Estimates, from a fitted model

Columns: ML-estimated energy gap [eV]; ML-estimated polycrystalline bulk modulus [GPa]
tetrachlorostannane (SnCl₄) | 4.6 8.1
Cs₂TeF₆ | 5.1 15.7
Ba₁₂Ge₁₇(Bi₄O₂₉)₂ | 3.5 68
Tl₆CuTe₁.₃Se₀.₇O₁₀ | 2.1 43.7
As₀.₀₂P₀.₉₈ | 0.46 24.8
KCd₃.₁Fe₀.₉P₃ | 0.79 46.2
LiAl₀.₇₇Ga₀.₂₃Te₂ | 2.5 31.7
GaAs₀.₉₅N₀.₀₅ | 1.2 76
PtAs₁.₉₂Ga₀.₀₈ | 0.59 194
LiFeN | 0.77 88
Sr₅Ta₀.₀₁Nb₀.₉₉N₅ | 1.8 78
GaSeH₆Br₂.₂₅C₂Cl₀.₇₅ [Pbcm, #57] | 3.4 9.5
Ba₂GeTe₂S₂ | 1.7 30.3
KCeS₃ | 2.2 38.9
CuI2 | 1.5 17.6
I₀.₃Br₀.₇ | 1.9 8.3